formula; space group; theory; width of hyperbolic range [eV]
La2Pt3AuSb4; P-4m2; ML-r2SCAN meta-GGA; 0.000
In2ZnGa3; C2/c; ML-r2SCAN meta-GGA; 0.000
Cu2Rh5Ca2Sb; P4/mmm; ML-r2SCAN meta-GGA; 0.000
SiIrO4; Cmmm; ML-r2SCAN meta-GGA; 0.150